Machine-learning estimates for materials that may not exist:

ML-r2SCAN+rVV10 run on SeS (#84) finished: mean electron mass = 0.89 electron masses
ML-r2SCAN+rVV10 run on Y2Mn2Te5 (#71) finished: mean electron mass = 0.50 electron masses
ML-r2SCAN+U run on Zn2NiF6 (#136) finished: mean electron mass = 0.49 electron masses
ML-r2SCAN+rVV10 run on PtSnO4 (#12) finished: mean electron mass = 0.90 electron masses
ML-r2SCAN run on Ba3Cu2O5 (#123) finished: mean electron mass = 1.13 electron masses
ML-r2SCAN+U run on La3Sc2Al2BO12 (#2) finished: mean electron mass = 3.1 electron masses
ML-r2SCAN+U run on Fe2RuW4O11 (#13) finished: mean electron mass = 6.8 electron masses
ML-r2SCAN+U run on Sr2RhFeO5 (#36) finished: mean electron mass = 10.3 electron masses
ML-r2SCAN+rVV10 run on KBa2SrPOTe (#44) finished: mean electron mass = 0.37 electron masses
ML-r2SCAN+rVV10 run on C6H7N3OS (#2) finished: mean electron mass = 4.9 electron masses
ML-r2SCAN+U run on BaCrTi(PO4)3 (#161) finished: mean electron mass = 17.8 electron masses
ML-r2SCAN+rVV10 run on Zn3Sc2O5Cl2 (I41/acd) finished: mean electron mass = 0.47 electron masses